Machine-learning estimates, not calculations

cubic neodymium monoselenide (100) deposited on C49 zirconium disilicide (001)
functional: estimated r2SCAN+rVV10
interface separation energy: 1.54 J/m^2

body-centered tetragonal indium(110) deposited on L12 trinickel silicide (100)
functional: estimated r2SCAN+rVV10
interface separation energy: 3.39 J/m^2

hexagonal tantalum disulfide (0001) deposited on hexagonal InGaO₃(101̄0)
functional: estimated r2SCAN+rVV10
remark: this method failed a lab check: work of separation
interface separation energy: 0.38 J/m^2

cubic niobium-germanium(110) deposited on cubic iron(110)
functional: estimated r2SCAN+rVV10
interface separation energy: 4.44 J/m^2

W5Si3-type pentamolybdenum trisilicide (101)–cobalt aluminide (110) interface
functional: estimated r2SCAN+rVV10
remark: this method has passed no lab check, and failed one on pairs that react
work of interfacial separation per unit area: 3.99 J/m^2

hexagonal molybdenum monocarbide (101̄0) deposited on post-perovskite CaPtO₃(011)
functional: estimated r2SCAN+rVV10
remark: this method failed a lab check: work of separation
interface separation energy: 2.63 J/m^2

fcc gold(100) deposited on 1T'-MoTe₂(001)
functional: estimated r2SCAN+rVV10
interface separation energy: 1.03 J/m^2

rhombohedral MgAl₂Se₄(0001) deposited on A-type neodymium oxide (011̄1)
functional: estimated r2SCAN+rVV10
interface separation energy: 0.36 J/m^2

orthorhombic iron monoboride (110) deposited on hexagonal hafnium(0001)
functional: estimated r2SCAN+rVV10
interface separation energy: 3.98 J/m^2

P-4m2 AlInAs2(100) [zincblende (110)] on Fm-3m PbS(100)
functional: estimated r2SCAN+rVV10
interface separation energy: 0.52 J/m^2

I4/m Nb5Te4(110) on Im-3m W(110)
functional: estimated r2SCAN+rVV10
interface separation energy: 2.38 J/m^2

F-43m ZnTe(100) on Pm-3m BaSnO3(110)
functional: estimated r2SCAN+rVV10
interface separation energy: 0.92 J/m^2

tetragonal Ir₃Si(001) deposited on MAX-phase Ti₂AlN(0001)
functional: estimated r2SCAN+rVV10
interface separation energy: 6.98 J/m^2

Pbcn W2C(010) on Fm-3m PtIn2(111)
functional: estimated r2SCAN+rVV10
interface separation energy: 2.68 J/m^2

orthorhombic ditungsten carbide (101) deposited on rhombohedral KSmS₂(0001)
functional: estimated r2SCAN+rVV10
remark: this method failed a lab check: work of separation
interface separation energy: 0.92 J/m^2

tetragonal Zr₃Si(100) deposited on B20 PdGa(100)
functional: estimated r2SCAN+rVV10
interface separation energy: 3.05 J/m^2